Machine-learning estimates, not calculations

[ML-predicted r2SCAN+rVV10] α-Ta(100)/cubic TbNiSb(100) interface (remark: this method failed a lab check: work of separation): W_sep = 3.3 J/m2